Estimates, from a fitted model

Columns: ML-estimated Debye temperature [K]; ML-estimated volume per atom [Å³]; ML-estimated shear modulus μ [gigapascals]; ML-estimated formation enthalpy [eV per atom]
SnAg₂PbSe₄, 160 26 14.4 -0.33
SrSn3Ga, 180 28 16.2 -0.38
Rh₂Se, 290 15.5 53 -0.21
RbBaF₃, 240 22 17.4 -3.64
SmRh₃, 260 17.1 54 -0.51
Ag(NiSe)₂, 220 16.8 27.1 -0.26
Si₂Pt₃, 280 14.9 67 -0.65
ErP2Ir2, 270 16.0 65 -1.02
LaRh₂P₂, 360 16.9 72 -1.16
NaAu3, 170 18.3 24.9 -0.26
HfZr₁.₄V₀.₆, 190 21 32.3 -0.06
PrAgSn (P6₃mc, No. 186), 250 25 37.7 -0.64
Al₈Cd₉DyMg₃Nb₄, 340 19.2 54 -0.22
Lu₂Pd₃C (P4₃32, No. 212), 250 16.1 52 -0.79
NbSeGe, 340 18.2 60 -0.71
In₃Au₅, 150 19.7 21.3 -0.17
BaGaAsO (P4/nmm, No. 129), 290 22 34.9 -1.73
EuNiSi3 (I4mm), 410 16.9 66 -0.60
Ca₅In₃, 230 33 16.2 -0.46
Zn₂AsF, 280 16.8 25.7 -1.15
Mn2.66Si0.4Rh5B1.6, 370 12.4 89 -0.48
NdNi1.71As1.95Sb0.05, 310 16.8 52 -0.89
LiIn₅Rh, 220 21 32.6 -0.33
ZrP₁.₈S₀.₂, 490 17.1 78 -1.17